Output of a DFT surrogate for possibly hypothetical materials (not simulated directly).

Crystal	Space group	Theory	Modulus of rigidity [GPa]
In7Co3	Im-3m	ML-r²SCAN	37.7
GaSrF5	P2_1/c	ML-r2SCAN+rVV10	29.9
Rh7In4ZrC2O2	P-1	ML-r2SCAN+rVV10	60
ZrMn12	C2	ML-r²SCAN	65
Cs2KAg3P2	R-3m	ML-r2SCAN+rVV10	12.2
Cu2Zn3Sc12Ba3	I4_1/a	ML-r²SCAN	19.1
ZnMgSiO4	Imma	ML-r²SCAN	107
Zn2ZrSe4	C2/m	ML-r2SCAN+rVV10	21.5
HgCa3Se4	P-43m	ML-r²SCAN	5.8
Y4N2Te3	Pnma	ML-r²SCAN	29.6
VNb4CaO12	P1	ML-r2SCAN+U	57
Os12Tl9Al5Ti10	P6_3/mmc	ML-r2SCAN+rVV10	54
TaInS2	P6_3/mmc	ML-r2SCAN+rVV10	33.0
MgCa3O	Pm-3m	ML-r²SCAN	26.4
Mg5TeS4	I4/mmm	ML-r²SCAN	49
HfMoMn4	F-43m	ML-r²SCAN	85